Estimated by a model fitted to DFT

monoclinic HfO2 (P21/c), Ca on Hf's site next to P on O's site
functional: estimated HSE06
reaction energy gain for Ca_Hf(-2) + P_O(+5) → Ca_Hf–P_O(+3): 3.15 eV

bixbyite In₂O₃ (Ia3̄), complex formed by an interstitial vanadium atom and a Ge dopant on an In site
functional: ML-predicted HSE06 hybrid DFT
binding energy of the complex (energy cost of separating the pair) for Ge_In[+] + vanadiumᵢ[3+] -> (Ge_In–vanadiumᵢ)[4+]: -0.59 eV

anatase (TiO2), Zn on Ti's site next to interstitial Cu
functional: surrogate HSE06
reaction energy gain for Zn_Ti(-2) + Cu_i(+2) → Zn_Ti–Cu_i(0): 0.89 eV

monoclinic Ga2O3, first-neighbour pair formed by Fe occupying one Ga site and Lu on the Ga sublattice
functional: ML-estimated HSE06
binding energy (positive if they attract) (Fe_Ga(-1) + Lu_Ga(0) → Fe_Ga–Lu_Ga(-1)): 0.11 eV

monoclinic ZrO2 (P21/c), nearest-neighbor pair of W at a Zr site and a Nb atom occupying a Zr site
functional: ML-predicted HSE06
binding energy, neutral complex from neutral partners: 0.09 eV

wurtzite AlN (P63mc), Sb on Al's site next to Ti on Al's site
functional: surrogate HSE06
pair binding energy at total charge +3: -1.04 eV

θ-Al2O3, Cl_O-Ge_Al pair
functional: ML-estimated HSE06
complex binding energy with E_F at the conduction band's bottom: 0.81 eV

cassiterite (SnO2), nearest-neighbor pair of tin substituting for oxygen and substitutional arsenic on the tin sublattice
functional: ML-HSE06
binding energy for E_F pinned at mid-gap: 1.41 eV

4H-SiC, complex of a single As atom replacing Si and substitutional Sn on the Si site at nearest-neighbour separation
functional: ML-predicted HSE06
E_B (neutral): -0.03 eV

cubic Y2O3 (Ia-3), vacancy on the O site beside a Be atom occupying an Y site
functional: estimated HSE06
binding energy in the neutral charge state: 3.97 eV

SiGe, ordered as zinc blende (the real alloy is random), extra Cu atom between lattice sites as a nearest neighbour of the H interstitial
functional: surrogate HSE06
binding energy (positive if they attract) (between neutral defects): 1.78 eV

zinc-blende InP (F-43m), Cu on In's site next to Sb on In's site
functional: ML-HSE06
binding energy of the complex formed via Cu_In(-2) + Sb_In(+2) → Cu_In–Sb_In(0): 1.16 eV

bulk hexagonal BN, substitutional Nb on the B site and the K interstitial on neighbouring sites
functional: ML-predicted HSE06
binding energy evaluated at the valence band's top: -0.8 eV

InGaZnO4 (P2/m), Sn at a Zn site paired with a Cr_i interstitial, an ordered alloy
functional: estimated HSE06
binding energy of the +5 complex: -1.86 eV

wurtzite BeO, first-neighbour pair formed by Sc occupying one Be site and substitutional Ti on the Be site
functional: estimated HSE06
energy gain upon Sc_Be(-1) + Ti_Be(-1) → Sc_Be–Ti_Be(-2): 1.68 eV

2H-WSe2 (P63/mmc), O_Se-Be_i complex
functional: estimated HSE06
fixed-charge binding energy (q = +1): 0.15 eV